Output of a DFT surrogate for materials that may not exist:

Task: estimate the ML-HSE06 result for orthorhombic Sr$_2$AuTaS$_5$ (space group Cmc2$_1$, orthorhombic).
Answer: estimated band gap 0.33 eV

Q: What does ML-HSE06 give for Fe$_{4}$CeP$_{12}$ (space group Im-3)?
A: The estimated band gap is 0.90 eV.